# Surrogate-model predictions for possibly hypothetical materials

Q: What does ML-DFT (r2SCAN) give for glassy Ta₀.₆₇P₀.₃₃ (remark: a learned potential made the glass)?
A: The formation energy per atom (E_form) is -0.48 eV atom⁻¹.

Q: What does ML-DFT (r2SCAN) give for Al₅FePt₃SnV (P2/m)?
A: The predicted VBM–CBM gap is 0.00 eV.

Task: estimate the ML-DFT (r2SCAN) result for LiMgMoO₆Y (P2₁) (remark: without LO-TO splitting).
Answer: highest Γ-point phonon frequency 824 cm^-1

Task: estimate the ML-r2SCAN+rVV10 with HSE06 band edges result for 1L ZrS₃ on a VS₂ electrode (remark: this method failed a lab check).
Answer: Ec − EF at the interface 0.95 eV

Q: What does ML-DFT (r2SCAN) give for Ca₂Si₂O₅(OH)₂·H₂O (Fdd2)?
A: The static dielectric constant ε0 is 7.8.

Q: What does ML-DFT (r2SCAN) give for ZrIr2 on SiGe(001)?
A: The interfacial energy is 0.24 J m-2.

Q: What does ML-DFT (r2SCAN) give for SiYLaOxNy glass (Si:Y:La = 68:19:13, O:N = 80:20) (remark: a learned potential made the glass)?
A: The formation energy per atom (ΔEf) is -2.78 eV atom⁻¹.

Q: What does ML-r2SCAN+D3 give for Ga₀.₆₇As₀.₂₆Se₀.₀₇ glass (remark: a learned potential made the glass)?
A: The formation energy per atom (ΔEf) is -0.37 eV atom⁻¹.